Rough figures, taken from calculations and perturbed at random

crystal & space group & system & method & remark & result \\
\hline
wurtzite GaN & - & Sc on Ga's site next to Zn on Ga's site & approximate HSE06 & - & complex binding energy, Sc_Ga(0) + Zn_Ga(0) → Sc_Ga–Zn_Ga(0) -0.44 eV \\
diamond cubic Si & Fd-3m & Te atom occupying a Si site next to interstitial C & approximate HSE06 & the host may rearrange around Te_Si–C_i(+1) & complex binding energy, Te_Si(+1) + C_i(0) → Te_Si–C_i(+1) 1.29 eV \\
zircon-type ZrSiO4 & - & first-neighbour pair formed by N on the O sublattice and one N atom in place of a host O atom & approximate HSE06 & N_O–N_O(+4) may not be converged; the host may rearrange around N_O–N_O(+4) & energy gain upon N_O(+2) + N_O(+2) → N_O–N_O(+4) 3.46 eV \\
β-Ga2O3 & - & In_Ga-Mg_Ga pair & approximate HSE06 & - & energy lowering upon pairing, In_Ga(0) + Mg_Ga(-1) → In_Ga–Mg_Ga(-1) -0.14 eV \\
4H-SiC & - & Ga on the Si site next to a S_C substitution & approximate HSE06 & - & E_B (neutral) 3.48 eV \\
wurtzite AlN & P63mc & complex of substitutional Ca on the Al site and one Ca atom in place of a host Al atom at nearest-neighbour separation & approximate HSE06 & - & Fermi-level-dependent binding energy at the conduction band's bottom -0.61 eV \\
monoclinic ZrO2 & - & Cl at an O site beside Ca at a Zr site & approximate HSE06 & - & binding energy (positive if they attract) (Fermi level at the conduction band's bottom) 0.47 eV \\
bixbyite Y2O3 & - & first-neighbour pair formed by the Zr_Y substitutional defect and the H_i defect & approximate HSE06 & - & binding energy of the neutral pair 3.29 eV \\
diamond-cubic Ge & Fd-3m & Ga_Ge-O_i pair & approximate HSE06 & - & binding energy, neutral complex from neutral partners 0.17 eV \\
m-HfO2 & - & Ti_Hf substitution next to a Li atom at an interstitial site & approximate HSE06 & - & reaction energy gain for Ti_Hf(-2) + Li_i(+1) → Ti_Hf–Li_i(-1) 1.13 eV \\
litharge-type SnO & - & single O vacancy next to the Na-on-Sn substitution & approximate HSE06 & - & reaction energy gain for Na_Sn(-1) + v_O(+2) → Na_Sn–v_O(+1) 0.59 eV \\
zinc-blende GaAs & F-43m & As_Ga-B_Ga complex & approximate HSE06 & - & binding energy associated with As_Ga(+1) + B_Ga(0) → As_Ga–B_Ga(+1) 0.2 eV \\
β-Si3N4 & - & Si on N's site next to a vacancy of N & approximate HSE06 & - & binding energy associated with Si_N(+1) + v_N(+1) → Si_N–v_N(+2) -0.2 eV \\
ZnTe & F-43m & Cl substituting for Te next to Cl at a Te site & approximate HSE06 & - & binding energy (positive if they attract) (Cl_Te(+1) + Cl_Te(+1) → Cl_Te–Cl_Te(+2)) -0.09 eV \\
α-Al2O3 & - & substitutional Ca on the Al sublattice next to interstitial Cu & approximate HSE06 & the host may rearrange around Ca_Al–Cu_i(-2); the host may rearrange around Cu_i(-1) & binding energy (positive if they attract) (Ca_Al(-1) + Cu_i(-1) → Ca_Al–Cu_i(-2)) -0.07 eV \\
α-quartz SiO2 & P3221 & N replacing an O atom next to interstitial F & approximate HSE06 & N_O–F_i can rearrange into a lower defect; F_i can rearrange into a lower defect & association energy for N_O(0) + F_i(0) → N_O–F_i(0) 2.72 eV \\
bulk 2H-MoS2 & - & complex of the F_S substitutional defect and F substituting for S at nearest-neighbour separation & approximate HSE06 & - & energy released by the reaction F_S(0) + F_S(0) → F_S–F_S(0) 0.28 eV \\
bixbyite In2O3 & Ia-3 & Zr-on-In substitution immediately neighbouring the O interstitial & approximate HSE06 & - & fixed-charge binding energy for Zr_In(+1) + O_i(+1) → Zr_In–O_i(+2) 0.41 eV \\
InGaZnO4 & P2/m & Ga on Zn's site next to a vacancy of Zn, an ordered alloy & approximate HSE06 & the host may rearrange around v_Zn(0) & charge-neutral pair binding energy 2.54 eV \\
cubic Sc2O3 & - & complex of magnesium at a scandium site and nitrogen on the oxygen site & approximate HSE06 & - & complex binding energy for total charge +1 0.74 eV \\
cuprite Cu2O & - & nearest-neighbour pair of N at a site normally held by O and a single Cu vacancy & approximate HSE06 & - & charge-conserving binding energy for N_O(0) + v_Cu(-1) → N_O–v_Cu(-1) -0.29 eV \\
alpha-quartz GeO2 & P3121 & Hf_Ge-Y_Ge complex & approximate HSE06 & Hf_Ge–Y_Ge(0) is lower with its parts further apart; Y_Ge can rearrange into a lower defect & binding energy with pair and constituents neutral 0.19 eV \\